Rough figures, taken from calculations and perturbed at random

Formula & Case & Method & Remark & Transition level ε(3-/2-) measured from the VBM [eV] \\
\hline
baddeleyite-type HfO2 & Mg_Hf-Si_Hf complex & approximate HSE & some electrons of Mg_Hf–Si_Hf(-3) may be the host's own & 5.1 \\